Surrogate-model predictions

Compound & Theory & Remark & Work of interfacial separation [J/m^2] \\
\hline
HoTl(100) (Pm-3m) on FeS$_2$(100) (Pa-3) & surrogate r2SCAN+rVV10 & this method failed a lab check: work of separation & 3.54 \\